CdAl2S4 (space group I-4)
functional: ML-r2SCAN+rVV10, quasi-harmonic to first order
direction-averaged linear expansion coefficient αL(300 K) computed with the r2SCAN functional: 6.4 ppm/°C

cubic NiMo3Sc2 (space group P4332)
functional: ML-r2SCAN, quasi-harmonic to first order
direction-averaged linear expansion coefficient αL(300 K) computed with the r2SCAN functional: 7.3 ppm/°C